Machine-learning estimates, not calculations

CdTe, migration of the Y_Cd–V_Cd pair, q = -1 by ML-r²SCAN → migration barrier 1.25 eV
LaAlO3 (R-3c), As migration by the interstitial mechanism, rhombohedral, charge -1 by ML-predicted HSE → migration barrier 0.99 eV